compound	symmetry	case	method	remark	E(+1/0) - E_VBM [eV]
SrPaO2N	I4/mcm	interstitial Pa	ML-r²SCAN with HSE06 band edges	further charges may be stable	2.83